Machine-learning estimates, not calculations

When Nb(110) on ZrO2-ended BaZrO3(001) (cubic perovskite structure) is calculated with ML-estimated r2SCAN+rVV10 (remark: this method failed a lab check: a work of adhesion's change between two substrates), the separation work is 1.75 J/m².
We ran ML-estimated r2SCAN+rVV10 on L12 NbRh3(100) on top of orthorhombic As2O5(100) (remark: this method failed a lab check: work of separation) and found that its ideal work of separation (W_sep) is 3.1 J/m².
When P-3m1 Er2O2Se(0001) on P-3m1 HfS2(0001) is calculated with ML-estimated r2SCAN+rVV10, the ideal work of separation (W_sep) is 0.48 J/m².
We ran ML-estimated r2SCAN+rVV10 on hexagonal MoP(0001) on top of monoclinic TaTe2(20-1) and found that its ideal work of separation (W_sep) is 2.17 J/m².
When Fm-3m Co(111) on Pm-3m LuMg(100) is calculated with ML-estimated r2SCAN+rVV10, the ideal work of separation (W_sep) is 3.48 J/m².
We ran ML-estimated r2SCAN+rVV10 on orthorhombic Zr2Se(100) on top of cubic PdCu3(110) and found that its ideal work of separation (W_sep) is 2.4 J/m².
When cubic AlAs(100) on top of tetragonal BaSrTi2O6(110) [perovskite (100)] is calculated with ML-estimated r2SCAN+rVV10, the ideal work of separation (W_sep) is 1.79 J/m².
We ran ML-estimated r2SCAN+rVV10 on MAX-phase Zr2InN(0001) on top of body-centered cubic Nb(110) and found that its ideal work of separation (W_sep) is 4.02 J/m².
We ran ML-estimated r2SCAN+rVV10 on TiSi2(001) (Fddd) on top of B1 CdO(100) (remark: this method failed a lab check: work of separation) and found that its ideal work of separation (W_sep) is 1.78 J/m².
We ran ML-estimated r2SCAN+rVV10 on orthorhombic Hf3AlN(001) on top of tetragonal Pt2Si(100) and found that its ideal work of separation (W_sep) is 3.7 J/m².
When cubic TiW(111) [bcc (111)] on top of orthorhombic LaInO3(110) is calculated with ML-estimated r2SCAN+rVV10 (remark: this method failed a lab check: work of separation), the ideal work of separation (W_sep) is 3.43 J/m².
We ran ML-estimated r2SCAN+rVV10 on cubic ZnS(110) on top of orthorhombic TcP3(100) and found that its ideal work of separation (W_sep) is 1.24 J/m².